These notes report only estimates from a machine-learned model of what the named methods would give, not calculations or measurements. Some random noise has been added.

With exchange and correlation described by surrogate r2SCAN, the dopant segregation energy (best interface site relative to the semiconductor interior, negative if the interface is preferred) for a substitutional Al atom sitting between the Cr film and the Ge(111) surface (remark: an idealized interface) is -0.6 eV.
For one Co atom in an interstitial position at the buried interface of Mg2La-covered Si(111) (remark: an idealized interface), the minimum segregation energy (interface minus semiconductor interior, at the most favourable site) at the surrogate r2SCAN level of theory is -2.25 eV.
Applied to substitutional Bi at the boundary between Si(001) and a film of Y2C (remark: an idealized interface), surrogate r2SCAN gives the segregation energy per atom (most stable interface position minus a position inside the semiconductor) as -1.06 eV.
Within the surrogate r2SCAN approximation, the interface segregation energy (referenced to the dopant inside the semiconductor, negative if the best interface site attracts it) for interstitial Ni sitting between the Ca5Ge3 film and the Si(110) surface (remark: an idealized interface) takes the value -1.3 eV.
For reference, the surrogate r2SCAN segregation energy per dopant atom for the Pd interstitial where Ni3B (relaxed from COD 8102955) meets Si(110) (remark: an idealized interface) is -1.78 eV.
The short answer is that the surrogate r2SCAN minimum segregation energy (interface minus semiconductor interior, at the most favourable site) for Be substituting for Ge at the Ge(110) face beneath a layer of HfGe (remark: an idealized interface) is about -0.4 eV.
If surrogate r2SCAN is used for P at a site normally held by Si at the interface of Si(111) with an overlayer of TiAl2 (remark: an idealized interface), the resulting segregation energy (minimum dopant energy over interface sites minus its energy within the semiconductor) is -0.77 eV.
The entry for an extra Pt atom between lattice sites at the Si(001) face beneath a layer of ZrGe2 (remark: an idealized interface) records the surrogate r2SCAN segregation energy (energy change on moving the dopant from inside the semiconductor to its most stable interface site) as -2.0 eV.
System: Be at a site normally held by Ge at the Ge(001) face beneath a layer of amorphous Al2Si2O7 (remark: an idealized interface; a learned potential made the glass); functional: surrogate r2SCAN; bulk-to-interface segregation energy: -2.7 eV.
When interstitial vanadium at the interface of PdSi on SiGe(110) (remark: an idealized interface) is treated with surrogate r2SCAN, the segregation energy per atom (most stable interface position minus a position inside the semiconductor) is -1.9 eV.
